Rough figures, taken from calculations and perturbed at random

monoclinic hafnium(IV) oxide (P2₁/c), S(O)-Ca(Hf) pair by approximate HSE06 (remark: Ca_Hf–S_O(+4) may not be converged; the host may rearrange around Ca_Hf(0)) => binding energy of the complex (positive if bound) for Ca(Hf)[0] + S(O)[4+] → (Ca(Hf)–S(O))[4+] 3.21 eV